formula & functional & remark & work per unit area to separate the interface into two free surfaces [J/m²] \\
\hline
NbRh$_3$ (110) on hexagonal BN (0001) & ML-r2SCAN+rVV10 & this method failed a lab check & 0.82 \\
Pm-3n V3Sb(100) on Fm-3m Li2S(111) & ML-r2SCAN+rVV10 & this method failed a lab check & 1.02 \\
MgBr$_2$ (0001) on RbLaSe$_2$ (10$\bar{1}$4), fit 2 & ML-r2SCAN+rVV10 & this method failed a lab check & 0.20 \\
ZrW$_2$ (111) on HfW$_2$ (111) & ML-r2SCAN+rVV10 & this method failed a lab check & 6.96 \\
tetragonal BaTiO$_3$ (100) on AlInP$_2$ (001) [zincblende (100)] & ML-r2SCAN+rVV10 & this method failed a lab check & 1.29 \\
Pbcn Rh2O3(010) on R-3m CdCN2(01-12) & ML-r2SCAN+rVV10 & this method failed a lab check & 1.46 \\
Cr$_2$O$_3$ (01$\bar{1}$2) on WS$_2$ (0001) & ML-r2SCAN+rVV10 & this method failed a lab check & 0.49 \\
Y$_2$GeO$_5$ (20$\bar{1}$) on GaAs (110) & ML-r2SCAN+rVV10 & this method failed a lab check & 0.82 \\
P6/mmm LaGa2(0001) on R-3m RbLuSe2(11-20), fit 2 & ML-r2SCAN+rVV10 & this method failed a lab check & 1.04 \\
Si$_2$N$_2$O (110) on WSe$_2$ (0001) & ML-r2SCAN+rVV10 & this method failed a lab check & 0.36 \\
NaCl (110) on TiAl (110), fit 4 & ML-r2SCAN+rVV10 & this method failed a lab check & 0.65 \\
BeTe (100) on BaSnO$_3$ (110) & ML-r2SCAN+rVV10 & this method failed a lab check & 1.70 \\